Calculated results with some random noise added

{"compound": "ZrSiO4", "space_group": "I41/amd", "system": "Sn_i(0), zircon-type", "method": "approximate HSE06", "kinetic barrier to long-range diffusion (along [0 0 1]) [eV]": 0.62}
{"compound": "AlN", "space_group": "P63mc", "system": "interstitial Si diffusion, wurtzite, charge 0", "method": "approximate r2SCAN", "long-range migration barrier (within the (0 0 1) plane) [eV]": 0.73}